1. NiSb(PO₄)₂ (space group P2₁/m, no. 11): ML-r²SCAN+U ΔH_f -1.99 eV atom⁻¹
2. (100)-oriented intermetallic Fe₃Co surface (space group P4/mmm, no. 123): ML-r2SCAN meta-GGA γ_surf 2.74 J/m^2
3. SiGe (Ge content 87.5%)/InGaAs (In content 37.5%) heterojunction (substrate: Si₀.₇₅Ge₀.₂₅(001)): ML-HSE06+SOC (remark: this method failed a lab check) valence-band edge of Si₀.₁₂₅Ge₀.₈₇₅ above that of In₀.₃₇₅Ga₀.₆₂₅As 0.28 eV
4. 1L MoTe₂ in contact with RuAl (110): ML-r²SCAN+rVV10 with HSE06 band edges (remark: this method failed a lab check) n-type Schottky barrier 0.68 eV
5. BaInSnF (barium indium tin fluoride) (space group P4/nmm, no. 129): ML-r2SCAN meta-GGA B_0 39.6 GPa
6. HfZr15O32 (space group P1): ML-PBE0 ΔH_f -3.63 eV atom⁻¹
7. OsZrSe₄ bilayer: ML-r²SCAN+rVV10 (remark: this method failed a lab check) ideal work of separation 0.336 J/m^2
8. Bi₂Ca₄O₉ (bismuth calcium oxide) (space group P3̄c1, no. 165), Bi-on-Ca antisite defect (BiCa): ML-r²SCAN with HSE06 band edges (remark: further charges may be stable) trap level E_t − E_v (1+/0) 2.84 eV
9. Rh(001) on LaGaO3(100) (orthorhombic perovskite structure): ML-r²SCAN+rVV10 with HSE06 band edges n-type Schottky barrier 2.38 eV
10. CaBe₄Hg₃S₈ (calcium beryllium mercury sulfide) (space group Cm, no. 8): ML-HSE06 hybrid DFT electronic dielectric constant 5.72
11. (102)-oriented intermetallic Rh₇Zr surface (space group P4/mmm, no. 123): ML-r2SCAN meta-GGA electron work function 4.57 eV
12. TiSnSe₃ (titanium tin selenide) (space group Pnma, no. 62): ML-HSE06 with spin-orbit coupling predicted E_gap 0.54 eV
13. intermetallic La₃ZrGa₁₂Mo₄ (space group P3̄m1, no. 164): ML-r2SCAN meta-GGA predicted E_gap 0.00 eV
14. NiScF6 (space group R-3): ML-r²SCAN+U effective mass (holes) 9.4 mₑ
15. TiAl (101) on top of NaTaO₃ (010): ML-r²SCAN+rVV10 with HSE06 band edges n-type Schottky barrier 0.02 eV
16. (100)-oriented ordered Hg₀.₅Mg₀.₅S surface (space group Pmn2₁, no. 31), from the bulk band edges: ML-HSE06 hybrid DFT ionisation energy 6.48 eV
17. (511̄)-oriented intermetallic CuAu₆Zn₂ surface (space group C2/m, no. 12): ML-r2SCAN meta-GGA γ_surf 0.94 J/m^2
18. (0001)-oriented intermetallic PdIr₁₁ surface (space group P3̄m1, no. 164): ML-r2SCAN meta-GGA γ_surf 2.10 J/m^2
19. In₄SiSe₄ (space group I4̄, no. 82): ML-HSEsol electronic dielectric constant 9.2
20. UW₄Te₁₁O₄₈ (space group P1̄, no. 2): ML-r2SCAN meta-GGA effective mass (holes) 6.2 mₑ
21. LuNiSb (100)/SrMg₂N₂ (101̄1) stack: ML-r²SCAN+rVV10 (remark: this method failed a lab check) work of separation W_sep 1.30 J/m^2
22. Ca₆CdMnO₈ (calcium cadmium manganese oxide) (space group P4/mmm, no. 123), (001) face: ML-r²SCAN+U γ_surf 0.74 J/m^2
23. Ti6Ni18Ge11 (space group Immm): ML-r²SCAN, quasi-harmonic to first order average linear CTE at 300 K (r2SCAN) 11.6 ppm/K
24. Ti₅GaGe₂ (titanium gallium germanide) (space group Fm3̄m, no. 225): ML-GGA-PBEsol intrinsic resistivity at 300 K 89 μΩ cm
25. amorphous Al₂O₃–BaO (37 mol% Al₂O₃, 63 mol% BaO): ML-r2SCAN meta-GGA (remark: a learned potential made the glass) static dielectric constant 12.0
26. Ca₃MgCo₄C₈O₂₄ (space group P1, no. 1): ML-r²SCAN and HSE06 ε(0) 7.6
27. crystalline Zr3HfC4 on amorphous SiO2: ML-r2SCAN meta-GGA (remark: a learned potential made the glass; this method failed a lab check) effective gate work function φ_m,eff 4.26 eV
28. HfGePb₂O₆ (space group P3̄, no. 147): ML-r²SCAN+rVV10 electron effective mass m* 0.55 mₑ
29. PbZrO₃/BaZr₀.₇₅Hf₀.₂₅O₃ heterojunction (substrate: PbZrO₃(001)): an ML model of a dielectric-dependent hybrid+SOC (remark: this method failed a lab check) conduction-band edge of BaZr₀.₇₅Hf₀.₂₅O₃ above that of PbZrO₃ 0.78 eV
30. IrTc/a-ZrO₂ interface: ML-r2SCAN meta-GGA (remark: a learned potential made the glass; this method failed a lab check) effective gate work function φ_m,eff 4.51 eV
31. Mg₂AuSbO₆ (space group P1, no. 1): ML-r²SCAN+rVV10 ΔH_f -1.84 eV atom⁻¹
32. GdSi₂Hf₃ (space group P6/mmm, no. 191): ML-r2SCAN meta-GGA intrinsic resistivity at 300 K 40.6 μΩ cm